Surrogate-model predictions

Task: estimate the surrogate HSE06 result for P on Si's site next to interstitial Cr in diamond cubic Si (space group Fd-3m).
Answer: binding energy (positive if they attract) (between neutral defects) 0.16 eV

Task: estimate the ML-HSE06 result for the F–B complex (F_i–B_Hf) in ferroelectric orthorhombic hafnia.
Answer: binding energy (positive if they attract) (between neutral defects) 1.61 eV

Q: What does estimated HSE06 give for Na on Ga's site next to O on N's site in wurtzite GaN (space group P63mc)?
A: The binding energy (positive if they attract) (Na_Ga(-1) + O_N(+1) → Na_Ga–O_N(0)) is 1.45 eV.